All results below come from a machine-learned surrogate that estimates what the named method would give; none is a calculation or measurement. Some random noise has been added.

For the complex formed by Au at the Zn position and vanadium at the Zn position in IGZO (InGaZnO₄) (P2/m, No. 10, ordered mixed crystal), we find the ML-HSE06 binding energy (energy released on pairing) for neutral defects to be 2.4 eV.
If you need the binding energy for neutral defects (energy released on pairing) for B on Al's site next to interstitial Zn in α-Al2O3 (R-3c), ML-HSE06 gives 3.0 eV.
For the a-Sc0.6La0.4O1.5/Si(100) heterointerface hosting interstitial Cu (remark: an idealized interface; a learned potential made the glass), the best-site segregation energy expected from ML-r²SCAN is -0.9 eV.
The entry for a single GeSeV defect in diamond cubic silicon (Fd-3m, no. 227) records the ML-HSE06 full dissociation energy (cost of separating the cluster into a vacancy and individual dopants, all neutral) as about 3.0 eV.
Based on ML-r2SCAN+rVV10, the interfacial work of separation for the Na(110)-on-Ti-terminated Ti5Si3(10-11) (Mn5Si3 type) interface carrying 0.90 ML of N (remark: this method has passed no lab check, and failed one on pairs that react) is estimated at 1.2 J/m^2.
The ML-HSE06 E_bind (neutral pair from neutral constituents, positive if bound) for a Ge_Ti-As_O pair in anatase titanium dioxide (I41/amd) is 0.56 eV.
